Note: every value here is a machine-learned estimate of the named method's result; none was calculated or measured. Some random noise has been added.

The ML-predicted r2SCAN prediction for the work of separation of baddeleyite-type ZrO2(111) covered first with F at a coverage of 1.50 ML and then with Na(110) (remark: not checked against measurements) is 0.97 J/m2.
Turning to an overlayer of Cu(001) on Sb2O3(100) (valentinite structure) with H at 0.14 monolayer coverage at the buried interface (remark: not checked against measurements), the ML-predicted r2SCAN film-substrate work of separation (including relaxation, with the impurity remaining on the surface where it is more stable) amounts to 0.4 J/m².
We report the ML-predicted r2SCAN work of separation (relaxed separated slabs minus the joined interface, per unit area, with the impurity on its preferred side) for the In(101)/rock salt-type TiN(110) boundary decorated with an amount of Cl equivalent to 1.19 ML (remark: not checked against measurements) as about 1.1 J/m2.
ML-predicted r2SCAN separation energy per unit area (after relaxation, impurity kept on the side that minimizes the energy) for the Ce(001)/anti-CdI2-type Ta2C(01-11) boundary decorated with 0.90 ML of H (remark: not checked against measurements): 2.7 J/m2.
Estimated relaxed separation work (lower of the values for leaving the impurity on the film or on the substrate) for Mo(110) deposited over 6.9 atoms of P per square nanometre on La2SiO5(-101) (X1 oxyorthosilicate structure) (remark: not checked against measurements) (ML-predicted r2SCAN): 0.2 J/m².
Checked the ML-predicted r2SCAN work of separation for Cu(111) on rutile-type IrO2(101) with Cl at a coverage of 0.44 ML where the two meet (remark: not checked against measurements) and got about 0.4 J/m2.
The entry for Bi(0001)/NiSi(210) (MnP structure) with 7.1e14 atoms/cm² of O between film and substrate (remark: not checked against measurements) records the ML-predicted r2SCAN work of separation as 0.3 J/m².
If ML-predicted r2SCAN is used for Ag(001) on Si-ended A15-type V3Si(111) with 0.86 ML of O between them (remark: not checked against measurements), the resulting film-substrate work of separation (including relaxation, with the impurity remaining on the surface where it is more stable) is about 0.50 J/m².
The ML-predicted r2SCAN prediction for the relaxed work of adhesion of Ni(111) on Pt-ended delafossite-type PtCoO2(0001) with 14.6 atoms/nm² of C between them (remark: not checked against measurements) is 4.75 J/m².
We consider CuPd(110) deposited over 5.5 atoms/nm² of P on Mo2N(001) (anti-anatase structure) (remark: not checked against measurements), for which the ML-predicted r2SCAN relaxed separation work is 2.2 J/m2.
System: NiAl(110) on LaScO3(100) (orthorhombic perovskite structure) with H at 0.56 monolayer coverage trapped beneath the film (remark: not checked against measurements); functional: ML-predicted r2SCAN; relaxed work of separation (cost per unit area of detaching the film, with the impurity on the more favourable face): 1.0 J/m².
The ML-predicted r2SCAN+rVV10 value of the work of adhesion (energy per area to part the interface into relaxed surfaces, leaving the impurity where the energy is lower) for CuZn(110) on MgO(110) (rock salt structure) with 2.7 atoms/nm² of Cl trapped beneath the film (remark: this method failed a lab check: a work of adhesion's change between two substrates) is about 1.4 J/m².
